Estimated by a model fitted to DFT

Calculations on a Li interstitial next to a substitutional Be impurity at the Al site in AlN with estimated HSE06 yield an E_b ((Be_Al-Liᵢ)• from Be_Al× + Liᵢ•, isolated defects minus complex) of 0.47 eV.

Calculations on a Li interstitial next to a substitutional Sn impurity at the Si site in zinc-blende Si₀.₅Ge₀.₅ (atomically ordered alloy) with ML-predicted HSE06 yield an E_b (E_F at the CBM, isolated defects minus complex) of 0.09 eV.

With ML-predicted HSE06, we obtain for a H interstitial next to a substitutional Mg impurity at the Be site in wurtzite BeO in P6₃mc, no. 186 an E_b ((Mg_Be-Hᵢ)′ from Mg_Be× + Hᵢ′, isolated defects minus complex) of 0.62 eV.

Calculations on a Cl interstitial next to a substitutional Si impurity at the O site in beta-Ga₂O₃ in C2/m, no. 12 with surrogate HSE06 yield an E_b (Fermi level at the host's own trapped hole's level, isolated defects minus complex) of -0.75 eV.

Calculations on a Na interstitial next to a substitutional S impurity at the O site in ZnO with ML-HSE06 yield an E_b (neutral defects, isolated defects minus complex) of 0.11 eV.

Calculations on a Na interstitial next to a K interstitial in low quartz (SiO₂) with ML-predicted HSE06 yield an E_b ((Kᵢ-Naᵢ)•• from Kᵢ• + Naᵢ•, isolated defects minus complex) of -0.96 eV.

With surrogate HSE06, we obtain for a substitutional N impurity at the P site next to a substitutional F impurity at the P site in InP an E_b (neutral defects, isolated defects minus complex) of 0.4 eV.

Calculations on a substitutional N atom next to a substitutional K atom in diamond (C) with surrogate HSE06 yield an E_b (E_F at the CBM, isolated defects minus complex) of 3.04 eV.

Calculations on Mn on Zr's site next to W on Zr's site in monoclinic ZrO2 in P21/c with ML-predicted HSE06 yield an E_b (E_F at midgap, isolated defects minus complex) of 0.92 eV.

With ML-HSE06, we obtain for a substitutional Y impurity at the Al site next to a substitutional Si impurity at the Al site in theta-Al₂O₃ an E_b (E_F at midgap, isolated defects minus complex) of 0.14 eV.

Calculations on Si on N's site next to interstitial O in wurtzite GaN in P63mc with estimated HSE06 yield an E_b ((Si_N-Oᵢ)•••• from Si_N••• + Oᵢ•, isolated defects minus complex) of 3.2 eV.

Calculations on a C interstitial next to a monovacancy in Si with ML-predicted HSE06 yield an E_b ((V_Si-Cᵢ)′ from V_Si′ + Cᵢ×, isolated defects minus complex) of 3 eV.

With ML-HSE06, we obtain for a substitutional Ti impurity at the Si site next to a substitutional Bi impurity at the Si site in 4H-SiC in P6₃mc, no. 186 an E_b ((Bi_Si-Ti_Si)′ from Bi_Si′ + Ti_Si×, isolated defects minus complex) of 0.26 eV.

With estimated HSE06, we obtain for a N interstitial next to a substitutional As impurity at the Mo site in 2H-MoS₂ an E_b (neutral defects, isolated defects minus complex) of 1.45 eV.

With surrogate HSE06, we obtain for a substitutional Ca impurity at the Hf site next to a substitutional C impurity at the Hf site in monoclinic HfO₂ an E_b ((C_Hf-Ca_Hf)′′ from C_Hf× + Ca_Hf′′, isolated defects minus complex) of 0.84 eV.

With ML-HSE06, we obtain for a Cu interstitial next to a substitutional Te atom in Ge an E_b ((Te_Ge-Cuᵢ)••• from Te_Ge•• + Cuᵢ•, isolated defects minus complex) of -0.57 eV.

Calculations on a substitutional Mg impurity at the Ti site next to a substitutional Cu impurity at the Ti site in anatase TiO₂ with ML-HSE06 yield an E_b (E_F at midgap, isolated defects minus complex) of 0.06 eV.

Calculations on a substitutional Ta impurity at the Ga site next to a substitutional Ca impurity at the Ga site in GaAs with ML-HSE06 yield an E_b (neutral defects, isolated defects minus complex) of 1.32 eV.

Calculations on a substitutional Se impurity at the As site next to a substitutional O impurity at the As site in cubic BAs with ML-HSE06 yield an E_b ((O_As-Se_As)•• from O_As• + Se_As•, isolated defects minus complex) of -0.23 eV.

With estimated HSE06, we obtain for interstitial O next to a substitutional Ag impurity at the Y site in cubic Y₂O₃ an E_b ((Ag_Y-Oᵢ)′′ from Ag_Y′′ + Oᵢ×, isolated defects minus complex) of 0.42 eV.

Calculations on a Li interstitial next to a substitutional Cl impurity at the O site in rutile SnO₂ in P4₂/mnm, no. 136 with ML-predicted HSE06 yield an E_b (E_F at the VBM, isolated defects minus complex) of -0.37 eV.

With surrogate HSE06, we obtain for a substitutional P impurity at the Al site next to a substitutional C impurity at the Al site in AlAs an E_b ((C_Al-P_Al)• from C_Al• + P_Al×, isolated defects minus complex) of 0.71 eV.

With ML-estimated HSE06, we obtain for Sn on W's site next to a vacancy of Se in 2H-WSe2 in P63/mmc an E_b (neutral defects, isolated defects minus complex) of 0.63 eV.

Calculations on Ta on Cu's site next to Y on Cu's site in Cu2O in Pn-3m with ML-predicted HSE06 yield an E_b ((Ta_Cu-Y_Cu)•• from Ta_Cu• + Y_Cu•, isolated defects minus complex) of 0.19 eV.